These calculated values have been blurred a little, so none is exact.

Note that the approximate r2SCAN+rVV10 with HSE06 band edges electron barrier from the lower sheet into the upper for a vertical MoxW1−xTe2 (x = 0.5)/MoSTe heterostructure of monolayers is about -0.69 eV.
This section concerns a vertical SnS2/GaS heterostructure of monolayers, whose electron barrier from the lower sheet into the upper in approximate r2SCAN+rVV10 with HSE06 band edges is -1.52 eV.
What does approximate r2SCAN give for the migration barrier (in all three dimensions) of diffusion of the Sc_B-V_B complex in zinc-blende boron nitride (F-43m, 3- charge state)? about 4.84 eV.
The value we adopt for the approximate r2SCAN+rVV10 with HSE06 band edges conduction offset (film less substrate) of CuGaSe2(110) on top of YPtSb(110) is -0.6 eV.
The short answer is that the approximate r2SCAN (Ansatz, relaxing) segregation energy per defect for the Σ9(221) Cu GB co-doped with C at interstitial positions 1 and 3 and with O and S replacing Cu at the loose and tight sites, respectively is about -0.89 eV.
Property: energy relative to the main interface site (in place of P, in the second atomic layer of InP); system: interfacial Se occupying As or P lattice sites in the In0.5Ga0.5As/InP(001) heterostructure (1.43×10¹⁴/cm²); approximate HSE06 value: about 0.02 eV.
For a system consisting of the (Zn_Ga–Be_Ga) defect complex in gallium nitride, the approximate HSE06 binding energy (positive if they attract) (between neutral defects) is -0.2 eV.
The approximate HSE06 data give the migration barrier (in all three dimensions) for Sb migration by the interstitial mechanism in Si (Fd-3m, diamond-cubic, charge +1) (remark: In r2SCAN a form with the displaced host atom further from the guest, or the host further rearranged, lies up to 0.3 eV below the lowest compact form) as about 1.5 eV.
The entry for the (S_O–S_O) defect complex in β-gallium oxide records the approximate r2SCAN transition level above valence band (+2/0) as 1.3 eV.
Density functional theory with approximate r2SCAN puts the segregation energy (from the interior of Si0.75Ge0.25) for interstitial Na at the Si/Si0.75Ge0.25(001) interface (0.83×10¹⁴/cm²) (remark: the alloy is an ordered stand-in) at about -0.01 eV.
Going by approximate r2SCAN (VASP, relaxed), the shift of the electron barrier for Si0.5Ge0.5 contacted by amorphous Ti0.50(Si,Ge)0.50 (wide sample 1) with the Si atom at site 1 of plane 2 (first neighbours: 3 Ge, 1 Si) replaced by Se should be -0.17 eV.
When Cu(001) on GaN(11−20) (wurtzite structure) (remark: this method failed its lab check) is treated with approximate r2SCAN+rVV10, the work of separation is 2.10 J/m².
